{"compound": "ZrO2-ZnO glass (27 mol% ZnO, balance ZrO2)", "method": "ML-r2SCAN with HSE06's shift", "remark": "a learned potential made the glass; this method failed a lab check", "estimated Tauc gap [eV]": 5.0}
{"compound": "orthorhombic Sr6Np2Pd3Cl5O4", "space_group": "Pnma", "method": "ML-r2SCAN+rVV10", "Drude plasma frequency [eV]": 1.0}